Within ML-HSE06 on a learned potential's paths, Cd diffusion via vacancies in CdV₂O₁₀P₂ (Fdd2, no. 43) (ion charge: 2, path: the easiest) is found to have an E_mig of 2.99 eV.
Ni migration by the interstitial mechanism in Ni4OBr6 (P63mc) (charge: 2, path: the easiest) was studied in ML-HSE06 on a learned potential's paths, where its E_mig equals 1.04 eV.
Within ML-r2SCAN on a learned potential's paths, interstitial O diffusion in ZrInSr₂O₆ (P2₁/c, no. 14) (path: the easiest) is found to have an E_mig of 1.01 eV.
Within ML-HSE06 on a learned potential's paths, S diffusion via vacancies in Sn₇TiS₁₆ (P3, no. 143) (ion charge: -2, path: the easiest) is found to have an E_mig of 1.12 eV.
Within ML-r2SCAN+rVV10 on a learned potential's paths, interstitial Te diffusion in ZnMg₃Te₄ (P4̄3m, no. 215) (path: the easiest) is found to have an E_mig of 0.29 eV.
Sr diffusion via vacancies in CoSrAsO₄ (Imma, no. 74) (ion charge: 1, path: the easiest) was studied in ML-r2SCAN+U on a learned potential's paths, where its E_mig equals 1.08 eV.
S migration by the vacancy mechanism in Ba2PdZrS6 (P21/c) (charge: -2, path: the easiest) was studied in ML-r2SCAN on a learned potential's paths, where its E_mig equals 0.74 eV.
Within ML-HSE06 on a learned potential's paths, Cr diffusion via vacancies in Cr₃GaS₅ (P1, no. 1) (ion charge: 1, path: the easiest) is found to have an E_mig of 1.53 eV.